Surrogate-model predictions for known or invented materials.

ML-r2SCAN meta-GGA run on C2 Ga1 Hf4 Zn1 in P-6m2 finished: T_lum (film thickness 10 nm) = 38.1 %
ML-r2SCAN meta-GGA run on ZrCu2Zn20 in Fd-3m finished: optical reflectivity R at 450 nm = 68.8 %
ML-r2SCAN+rVV10 run on N-terminated Ta2N(−12−11) covered by Ni(001) finished: film–substrate separation = 1.19 angstrom
ML-r2SCAN meta-GGA run on yttrium orthovanadate (112) in I41/a finished: height of occupied surface states above the valence-band maximum (VBM) = 0.297 eV